Estimates, from a fitted model

Columns: ML-estimated Debye temperature θ_D [kelvins]; ML-estimated enthalpy of formation [eV atom⁻¹]; ML-estimated shear modulus [gigapascals]; ML-estimated coefficient of thermal expansion [10⁻⁶/K]; ML-estimated point of fusion [K]
Al9 Ba1 Ni2 429 -0.38 50.0 14.2 1345
Al2 As4 Ce3 Sb1 263 -1.17 37.0 11.8 1694
BCd0.8Mn0.2NiO4 (I4/mmm) 457 -1.85 54 8.5 1417
Ta0.98Re0.02 259 -0.04 72 6.6 3132
Eu1 Fe4 K1 Sb4 214 -0.34 25.6 21.8 1271
Mg3Sb0.3483In0.1492Bi1.4925Te0.01 183 -0.37 14.5 21.3 1078
LaNiB2 (Cmcm) 439 -0.50 67 9.2 1734
Cu1 Ni2 Tl1 252 0.04 42.0 15.4 1125
HfCo0.89Ir0.11Sb 332 -0.75 84 8.1 1961
Cu1 Sb2 238 -0.03 31.8 13.4 763
SrTlCu4 (F-43m) 228 -0.10 28.5 19.3 1028
Au7 La2 156 -0.61 24.4 14.5 1522
Os2 Pt1 (P6_3/mmc) 406 0.06 197 5.6 2616
Cl1 In1 K6 O9 V2 296 -2.27 16.8 23.2 1228
Bi4 Pt3 Sc3 (I-43d) 201 -0.85 36.9 11.6 1437
Te0.15V2.85Ge 470 -0.38 75 10.0 1934